# Output of a DFT surrogate for possibly hypothetical materials

[ML-r2SCAN meta-GGA] Zn5C2Zr4 (C2/m): rms Fermi velocity = 4.0 ×10⁵ m/s
[ML-r2SCAN meta-GGA] RbLa₄Ni₃C₁₄ (Cm): interband ε2 (0.75 eV) = 16